# Properties predicted by machine learning for possibly hypothetical materials (not calculations)

When O-site Si in monoclinic Fe$_{2}$Y$_{4}$O$_{9}$ (P2$_{1}$/c) (defect formation energy minimized over growth conditions) is calculated with ML-r2SCAN with HSE06 band edges (remark: further charges may be stable), the formation energy with the Fermi level at midgap is 3.86 eV.